{"formula": "Pd7Au5", "sg": "C2/m, monoclinic", "case": "neutral gold vacancy, Au-rich regime", "xc": "ML-r2SCAN+rVV10", "defect formation enthalpy ΔHf [eV]": 1.30}
{"formula": "iron(III) tantalate", "sg": "P-1, triclinic", "case": "Fe_Ta + Ta_Fe antisite pair, charge: 0", "xc": "ML-DFT-r2SCAN", "formation energy of a close antisite pair [eV]": 1.27}